# Neural-network predictions for materials that may not exist (not first-principles results)

Nb6C5 on AlGaAs2 (001); ML-DFT-r2SCAN; interface energy: 1.16 J m⁻²
LaZn5 on CdS (10-10); ML-DFT-r2SCAN; interface energy: -0.66 J m⁻²
RhO2 on 4H-SiC (000-1); ML-DFT-r2SCAN; interface energy: -4.62 J m⁻²
IrSn2 on ZnO (10-10); ML-DFT-r2SCAN; interface energy: 1.15 J m⁻²
MoNi4 on CdTe (110); ML-DFT-r2SCAN; interface energy: 1.20 J m⁻²
LaCu2 on AlSb (001); ML-DFT-r2SCAN; interface energy: -0.80 J m⁻²
Rh2Si on ZnTe (001); ML-DFT-r2SCAN; interface energy: 1.22 J m⁻²
Mg3La on InAs (001); ML-DFT-r2SCAN; interface energy: -1.24 J m⁻²